{"compound": "a-Si₀.₈₆Sr₀.₁₄OxNy (N/(N+O) = 0.1)", "method": "ML-r²SCAN with HSE06's shift", "remark": "a learned potential made the glass; this method failed a lab check", "predicted Tauc gap [eV]": 6.1}
{"compound": "amorphous Hf64Al24Ti12 oxide", "method": "ML-r²SCAN with HSE06's shift", "remark": "a learned potential made the glass; this method failed a lab check", "predicted Tauc gap [eV]": 4.3}
{"compound": "amorphous Te86Sr14 oxynitride with 12% N", "method": "ML-r²SCAN with HSE06's shift", "remark": "a learned potential made the glass; this method failed a lab check", "predicted Tauc gap [eV]": 3.4}
{"compound": "a-Ba₀.₄₄La₀.₃₁Ta₀.₂₅O₁.₅₃", "method": "ML-r²SCAN with HSE06's shift", "remark": "a learned potential made the glass; this method failed a lab check", "predicted Tauc gap [eV]": 5.0}
{"compound": "a-Si₀.₇₇Ba₀.₁Ta₀.₀₈B₀.₀₅OxNy (N/(N+O) = 0.39)", "method": "ML-r²SCAN with HSE06's shift", "remark": "a learned potential made the glass; this method failed a lab check", "predicted Tauc gap [eV]": 4.1}
{"compound": "a-In₀.₃₈Zn₀.₃₁Ge₀.₁₆Ga₀.₁₅O₁.₄₂₅", "method": "ML-r²SCAN with HSE06's shift", "remark": "a learned potential made the glass; this method failed a lab check", "predicted Tauc gap [eV]": 2.4}
{"compound": "a-Ge₄₂S₁₁Sb₂₇Se₂₀", "method": "ML-r²SCAN with HSE06's shift", "remark": "a learned potential made the glass; this method failed a lab check", "predicted Tauc gap [eV]": 0.4}
{"compound": "amorphous Sb21As24S55", "method": "ML-r²SCAN with HSE06's shift", "remark": "a learned potential made the glass; this method failed a lab check", "predicted Tauc gap [eV]": 1.8}
{"compound": "a-Ge₂₁Sb₁₅Se₆₁Te₃", "method": "ML-r²SCAN with HSE06's shift", "remark": "a learned potential made the glass; this method failed a lab check", "predicted Tauc gap [eV]": 1.6}
{"compound": "a-Si₀.₆₈Al₀.₂₂B₀.₁O₁.₈₄", "method": "ML-r²SCAN with HSE06's shift", "remark": "a learned potential made the glass; this method failed a lab check", "predicted Tauc gap [eV]": 7.0}
{"compound": "a-Ge₄₇Hf₁₂Ta₄₁", "method": "ML-r²SCAN with HSE06's shift", "remark": "a learned potential made the glass; this method failed a lab check", "predicted Tauc gap [eV]": 2.5}
{"compound": "amorphous Hf35Ta24Lu24Al17 oxide", "method": "ML-r²SCAN with HSE06's shift", "remark": "a learned potential made the glass; this method failed a lab check", "predicted Tauc gap [eV]": 5.0}
{"compound": "amorphous Ta77Zr12Al11 oxide", "method": "ML-r²SCAN with HSE06's shift", "remark": "a learned potential made the glass; this method failed a lab check", "predicted Tauc gap [eV]": 4.7}
{"compound": "a-Al₀.₆₅Si₀.₂₆Ba₀.₀₉O₁.₅₈₅", "method": "ML-r²SCAN with HSE06's shift", "remark": "a learned potential made the glass; this method failed a lab check", "predicted Tauc gap [eV]": 6.0}
{"compound": "a-Ta₀.₆₅P₀.₃₅O₂.₅", "method": "ML-r²SCAN with HSE06's shift", "remark": "a learned potential made the glass; this method failed a lab check", "predicted Tauc gap [eV]": 4.7}
{"compound": "a-Hf₀.₃₆Ta₀.₃₃Zr₀.₃₁O₂.₁₆₅", "method": "ML-r²SCAN with HSE06's shift", "remark": "a learned potential made the glass; this method failed a lab check", "predicted Tauc gap [eV]": 4.9}